Neural-network predictions for real and hypothetical materials

According to ML-r²SCAN+rVV10, LaPr3AsP3 (Fm-3m) has an avg. Im ε_inter for λ from 800 to 2500 nm of 10.3.
According to ML-r2SCAN, Ta5Nb5Mo2 (P4/mmm) has a C11 of 290 GPa.
According to ML-r²SCAN with spin–orbit coupling, NaUO2(BO3) (P2_1/c) has a CB spin-splitting coefficient α of 0.0000 eV Å.
According to ML-r2SCAN, La12Co5Ni (C2/m) has an optical reflectivity R at 550 nm of 55.6 %.